At the ML-r²SCAN level, a neutral vacancy on the Nb sublattice (VNb) in Nb2TaBa2RbO10 (No. 63) (Nb-rich limit) shows a formation energy of 13.3 eV. According to ML-r2SCAN+rVV10, Zn2AgLuTe3Se (No. 160) has an enthalpy of formation of -0.8 eV/atom. According to ML-HSE, Se on the Zn site (SeZn) in Zn3OSe2 (No. 9) (remark: further charges may be stable) has a transition level ε(-/0) measured from the VBM of 1.6 eV. At the ML-r²SCAN level, a (101) slab of sodium zirconium niobium oxide (NaZrNb2O6) (No. 123) shows a surface energy γ of 1.2 J/m^2. At the ML-r2SCAN+rVV10 level, a (01-1) slab of cesium lanthanum mercury telluride (CsLaHgTe3) (No. 2) shows a valence band maximum below the vacuum level of 4.4 eV. According to ML-r2SCAN+rVV10 with HSE06 band edges, Pm-3n W(111) on P63mc AlN(10-10) (remark: this method failed a lab check) has a Schottky barrier Φ_n of 2.5 eV. According to ML-HSE, potassium sodium zirconium oxide (KNaZrO3) (No. 15) has an enthalpy of formation of -2.6 eV/atom. At the ML-r2SCAN+rVV10 level, MoS2 monolayer/Cu(111) shows an energy per unit area to separate the interface into unrelaxed slabs of 1.0 J/m^2. At the ML-r2SCAN+rVV10 level, two-layer PbBi2Cl4 (remark: this method failed a lab check) shows a work of separation of 0.24 J/m^2. At the ML-r²SCAN level, the Er-Cu-Ga-Au compound Er2CuGaAu2 (No. 44) shows a modulus of rigidity of 38 GPa. At the ML-r2SCAN+rVV10 level, WS2 monolayer/IrTe2 shows an energy per unit area to separate the interface into unrelaxed slabs of 0.3 J/m^2. According to ML-r²SCAN, the (11-1) Ge8Se7S surface (No. 9) has a valence band maximum below the vacuum level of 5.1 eV. At the ML-r²SCAN level, niobium silicide (Nb5Si6) (No. 63) shows an enthalpy of formation of -0.5 eV/atom. According to ML-r2SCAN+rVV10, SnSe monolayer/Sn(100) has an energy per unit area to separate the interface into unrelaxed slabs of 0.6 J/m^2. According to ML-HSE, the (311) B1 cadmium oxide surface (from the bulk band edges) has a valence band maximum below the vacuum level of 5.9 eV. According to ML-r²SCAN, a neutral vacancy on the Eu sublattice (VEu) in Eu-Cd-Zn compound Eu2CdZn (No. 123) (Eu-rich limit) has a formation energy of 1.9 eV. According to ML-r2SCAN+rVV10, Sr2AgSbSe5 (Pnma) (remark: without LO-TO splitting) has a highest phonon wavenumber at q = 0 (without LO–TO splitting) of 232 cm⁻¹. According to ML-r²SCAN, an YC2/ZnTe(110) stack has an interfacial energy of -0.4 J/m^2. At the ML-r²SCAN level, K2ThO3 (C2/c) shows an average electron effective mass of 0.6 mₑ. According to ML-r²SCAN, a (0001) slab of gallium aluminum oxide (GaAl7O12) (No. 148) (from the bulk band edges) has a valence band maximum below the vacuum level of 6.8 eV. According to ML-r²SCAN, the (100) ZnK2GeS4 surface (No. 15) has a valence band maximum below the vacuum level of 5.1 eV. According to ML-r2SCAN with HSE06 band edges, a ScGa/3C-SiC(110) stack (remark: this method failed a lab check) has a Schottky barrier Φ_n of 0.5 eV. According to ML-r2SCAN+rVV10, without spin-orbit coupling, averaged at 300 K, over all directions, CaPbSe2 (R-3m) has an average effective mass of holes of 0.4 mₑ. According to ML-r2SCAN+rVV10 with HSE06 band edges, a cubic TbHg(100) contact on zircon-type GdVO4(110) (remark: this method failed a lab check; 4f levels left out) has a Schottky barrier Φ_n of 0.4 eV. According to ML-r2SCAN+rVV10, a (100) slab of lead dysprosium sulfide (Pb2Dy2S5) (No. 62) (remark: 4f levels left out) has a valence band maximum below the vacuum level of 5.2 eV. According to ML-r²SCAN, silver aluminum tungsten oxide (AgAlW2O8) (No. 13) has a static k value of 14. According to ML-r2SCAN with HSE06 band edges, a vacancy on the S sublattice (VS) in cesium lanthanum uranium sulfide (Cs3La2US6) (No. 12) (growth conditions most conducive to defect formation) (remark: further charges may be stable) has a midgap formation energy of 0.9 eV. According to an ML model of the study of adsorption in HSE06 (starting from r2SCAN's structures), the (010) Sb2As2SeS2 surface (No. 8) has an energy of adsorption of H2O from the Heyd–Scuseria–Ernzerhof (HSE06) functional of -0.5 eV. According to ML-r2SCAN+rVV10, amorphous S-Sb-Te-Ag (19 at.% Sb, 18 at.% Te and 6 at.% Ag, balance S) (remark: a learned potential made the glass) has a Young's modulus of 21 GPa. According to ML-r2SCAN+D3, amorphous Se-S-Ge-Sb (22 at.% S, 16 at.% Ge and 13 at.% Sb, balance Se) (remark: a learned potential made the glass) has a predicted energy gap excluding band tails of 1.8 eV. At the ML-r2SCAN+rVV10 level, cadmium scandium sulfide (Cd5Sc2S8) (No. 119) shows a predicted E_gap of 2.3 eV. At the ML-r2SCAN+rVV10 with HSE06 band edges level, the tetragonal InGaP2(100) [zincblende (110)]/cubic BaSnO3(100) interface shows a ΔE_v (film relative to the substrate) of 2.2 eV.